Ta8AsS [P4mm, tetragonal]; ML-r2SCAN; shear modulus G 57 GPa
CoTcO4Cl [P-1, triclinic]; ML-r2SCAN+U; shear modulus G 18.7 GPa
thallium tin iodide Tl4SnI6 [C2/c, monoclinic]; ML-r2SCAN+rVV10; shear modulus G 7.7 GPa
barium magnesium vanadium chloride BaMgVCl7 [P2_1/c, monoclinic]; ML-r2SCAN+U; shear modulus G 12.2 GPa